Estimated by a model fitted to DFT

| crystal | theory | remark | result |
|---|---|---|---|
| NbPd<sub>3</sub> (101) on top of Ru (10-11) | ML-estimated r²SCAN+rVV10 | - | ideal work of separation (W<sub>sep</sub>) 5.45 J/m^2 |
| In<sub>2</sub>S<sub>3</sub> (001) on top of Si (100) | ML-estimated r²SCAN+rVV10 | - | ideal work of separation (W<sub>sep</sub>) 1.2 J/m^2 |
| Cu (100) on top of SnTe (100) | ML-estimated r²SCAN+rVV10 | this method failed a lab check: work of separation | ideal work of separation (W<sub>sep</sub>) 1.55 J/m^2 |
| TiTe<sub>2</sub> (0001) on top of PtSb (10-10) | ML-estimated r²SCAN+rVV10 | - | ideal work of separation (W<sub>sep</sub>) 0.39 J/m^2 |
| Fe (100) on top of Ru (10-10) | ML-estimated r²SCAN+rVV10 | - | ideal work of separation (W<sub>sep</sub>) 4.79 J/m^2 |
| HoHg (111) on top of YIr<sub>2</sub> (111) | ML-estimated r²SCAN+rVV10 | - | ideal work of separation (W<sub>sep</sub>) 3.95 J/m^2 |
| film of CuPd (110) on N-ended TaN (11−21) (ε-TaN type) | ML-estimated r²SCAN+rVV10 | this method has passed no lab check, and failed one on pairs that react | separation work 2.8 J/m^2 |
| NbRu (111) on top of KMgH<sub>3</sub> (110) | ML-estimated r²SCAN+rVV10 | this method failed a lab check: work of separation | ideal work of separation (W<sub>sep</sub>) 2.19 J/m^2 |
| CuZn(110) on TiB(101) (FeB structure) | ML-estimated r²SCAN+rVV10 | this method has passed no lab check, and failed one on pairs that react | separation work 3.02 J/m^2 |
| Cu<sub>2</sub>HgSiTe<sub>4</sub> (110) on top of As<sub>2</sub>S<sub>3</sub> (010) | ML-estimated r²SCAN+rVV10 | - | ideal work of separation (W<sub>sep</sub>) 0.35 J/m^2 |
| NiCl<sub>2</sub> (0001) on top of SrHfO<sub>3</sub> (010) | ML-estimated r²SCAN+rVV10 | - | ideal work of separation (W<sub>sep</sub>) 0.48 J/m^2 |
| MnBi (10-10) on top of Ir<sub>2</sub>Si (010) | ML-estimated r²SCAN+rVV10 | - | ideal work of separation (W<sub>sep</sub>) 2.35 J/m^2 |